Ca2SnO4 [Pbam], Co on Ca's site; ML-HSE06 (remark: further charges may be stable); trap level Et − Ev (1+/0) 1.53 eV
BaNiO3 (barium nickel trioxide) [P63/mmc, no. 194], N dopant on an O site; ML-r2SCAN with HSE06 band edges (remark: further charges may be stable); trap level Et − Ev (1+/0) 1.28 eV
Ca5Se4S [Immm, no. 71], interstitial S; ML-r2SCAN with HSE06 band edges (remark: further charges may be stable); trap level Et − Ev (1+/0) 0.07 eV
BeCAs2 [I-42d, no. 122], interstitial Be; ML-r2SCAN with HSE06 band edges (remark: further charges may be stable); trap level Et − Ev (1+/0) 1.06 eV
Cu2ZnSnS4 (copper zinc tin sulphide) [I-42m, no. 121], Cr dopant on a Cu site; ML-r2SCAN with HSE06 band edges (remark: further charges may be stable); trap level Et − Ev (1+/0) 0.84 eV
Ba4TeN2 [Cmcm, no. 63], Ba vacancy; ML-HSE06 (remark: further charges may be stable); trap level Et − Ev (1+/0) 0.51 eV
Li3AlSe3 [Pnma, no. 62], Se vacancy; ML-DD-RSH-CAM (remark: further charges may be stable); trap level Et − Ev (1+/0) 2.34 eV
LiBeP [P4/nmm, no. 129], Al dopant on a Be site; ML-r2SCAN with HSE06 band edges (remark: further charges may be stable); trap level Et − Ev (1+/0) 1.77 eV
GeS2 (germanium disulphide) [P21/c, no. 14], Br dopant on a S site; ML-HSE06 (remark: further charges may be stable); trap level Et − Ev (1+/0) 2.13 eV
Ag2CdGeSe4 [I-42m, no. 121], Tm dopant on a Cd site; ML-r2SCAN+rVV10 with HSE06 band edges (remark: further charges may be stable; 4f levels left out); trap level Et − Ev (1+/0) 0.83 eV
YCo3O6 [Pnma], Y on Co's site; ML-HSE06 (remark: further charges may be stable); trap level Et − Ev (1+/0) 0.46 eV
AgGaP2Se6 [P-31c, no. 163], Br dopant on a Se site; ML-r2SCAN+rVV10 with HSE06 band edges (remark: further charges may be stable); trap level Et − Ev (1+/0) 0.87 eV
SbF3 (Swarts reagent) [C2/m, no. 12], interstitial F; ML-HSE06 (remark: further charges may be stable); trap level Et − Ev (1+/0) 1.48 eV
HgZnS2 [P-4m2, no. 115], Sm dopant on a Zn site; ML-r2SCAN with HSE06 band edges (remark: further charges may be stable; 4f levels left out); trap level Et − Ev (1+/0) 1.52 eV
Sr2LaV3O11 [P-1, no. 2], antisite vanadium on the La sublattice; ML-HSE06 (remark: further charges may be stable); trap level Et − Ev (1+/0) 2.38 eV
TlSr2MnO5 [P4/mmm, no. 123], K dopant on a Tl site; ML-r2SCAN with HSE06 band edges (remark: further charges may be stable); trap level Et − Ev (1+/0) 0.50 eV